# ML estimates for possibly hypothetical materials (not simulated directly)

Task: estimate the ML-r²SCAN with HSE06 band edges result for an O substitutional on As in Sr2Zn2As3 [C2/m] (remark: further charges may be stable).
Answer: transition level ε(+/0) measured down from the CBM 0.22 eV